Machine-learning estimates, not calculations

crystal & space group & system & theory & remark & result \\
\hline
m-HfO2 & - & nearest-neighbour configuration of the Cu interstitial and the Be_Hf substitutional defect & ML-HSE06 & shallow levels aren't counted & -1/-3 charge-state transition energy above the VBM 5.4 eV \\
4H-SiC & P63mc & complex of B replacing a Si atom and substitutional Sc on the C sublattice & ML-estimated HSE06 & - & binding energy for E_F pinned at the conduction band's bottom 0.5 eV \\
alpha-Al2O3 & R-3c & Ti substituting for Al in the first coordination shell of Br at a site normally held by O & ML-HSE06 & - & binding energy for Br_O(+1) + Ti_Al(+1) → Br_O–Ti_Al(+2) -0.29 eV \\
monoclinic ZrO2 & - & As on Zr's site next to Nb on Zr's site & estimated HSE06 & - & pair binding energy at total charge +2 0.11 eV \\